Surrogate-model predictions

Crystal, Case, Functional, Result
wurtzite ZnO, complex of niobium substituting for zinc and a zinc vacancy, ML-estimated HSE06, binding energy (attraction positive) for Nb_Zn(+3) + v_Zn(-2) → Nb_Zn–v_Zn(+1) 3.26 eV
α-Al2O3, single N interstitial adjacent to Li at a site normally held by Al, estimated HSE06, energy gain upon Li_Al(-1) + N_i(+2) → Li_Al–N_i(+1) 2.8 eV